Rough figures, taken from calculations and perturbed at random.

For a system consisting of a film of crystalline Ta3Hf on a-ZrO2, with 4.5 O/nm² at the interface (remark: a learned potential made the glass), the approximate DFT-r2SCAN work of separation with slabs frozen at the interface geometry is about 3.8 J/m2.
For the Zr(0001)–ML MoS2 interface, the unrelaxed interfacial cleavage energy at the approximate r2SCAN+rVV10 level of theory is 3.42 J/m2.
The work of separation with slabs frozen at the interface geometry obtained with approximate DFT-r2SCAN for a film of largely disordered CuSr on a-Al2O3 (remark: a learned potential made the glass) is about 2.7 J/m2.
The approximate DFT-r2SCAN value of the work of separation with slabs frozen at the interface geometry for a film of W3Si on a-ZrO2 (remark: a learned potential made the glass) is 2.59 J/m2.
In approximate r2SCAN+rVV10, the unrelaxed interfacial cleavage energy associated with the VS2–ML arsenene interface is about 0.22 J/m2.
With approximate DFT-r2SCAN, the work of separation with slabs frozen at the interface geometry for a film of crystalline Ta3MoC4 on a-Al2O3, with 7 O/nm² at the interface (remark: a learned potential made the glass) is 2.00 J/m2.
Approximate DFT-r2SCAN predicts the work of separation with slabs frozen at the interface geometry for a film of crystalline Ti3YC4 on a-Al2O3, with 7 O/nm² at the interface (remark: a learned potential made the glass) to be 2.58 J/m2.
For monolayer TiS3 on Sb(01-12), the unrelaxed interfacial cleavage energy at the approximate r2SCAN+rVV10 level of theory is about 0.36 J/m2.
For a film of Nb3Ta on a-SiO2 (remark: a learned potential made the glass), approximate DFT-r2SCAN gives the work of separation with slabs frozen at the interface geometry as about 2.80 J/m2.
For crystalline IrTa on amorphous Al2O3 with 7 O/nm² between them (remark: a learned potential made the glass), approximate DFT-r2SCAN gives the work of separation with slabs frozen at the interface geometry as 2.14 J/m2.
With approximate r2SCAN+rVV10, the unrelaxed interfacial cleavage energy for the Ni(111)–ML Sb2Te3 interface is about 1.25 J/m2.
This section concerns the Y(0001)–ML MoSi2N4 interface, whose unrelaxed interfacial cleavage energy in approximate r2SCAN+rVV10 is about 1.0 J/m2.
The approximate DFT-r2SCAN data give the work of separation with slabs frozen at the interface geometry for crystalline HfC on amorphous ZrO2 with 4.5 O/nm² between them (remark: a learned potential made the glass) as 4.74 J/m2.
